Estimated by a model fitted to DFT

A defect pair of Ta on the Ga site and interstitial Li (Ta_Ga–Li_i) in ZB gallium monoarsenide was studied in surrogate hybrid DFT (HSE06) (remark: shallow levels aren't counted), where its ε(+1/+2) − E_v equals 0.54 eV. A defect pair of Al on the Hf site and Li on the Hf site (Al_Hf–Li_Hf) in polar orthorhombic hafnium(IV) oxide (Pca21, No. 29) was studied in ML-hybrid DFT (HSE06), where its pairing energy (neutral pair from neutral constituents, positive means attraction) equals 1.37 eV. A defect pair of Mg on the In site and Sb on the Ga site (Mg_In–Sb_Ga) in indium gallium zinc oxide (P2/m, No. 10) (an ordered alloy) was studied in ML-hybrid DFT (HSE06), where its pairing energy (Mg_In⁻¹ + Sb_Ga⁺² → (Mg_In–Sb_Ga)⁺¹, positive means attraction) equals 0.67 eV. Nb on Zr's site next to Ti on Zr's site in monoclinic ZrO2 (P21/c) was studied in estimated hybrid DFT (HSE06) (remark: shallow levels aren't counted), where its ε(-1/0) − E_v equals 4 eV.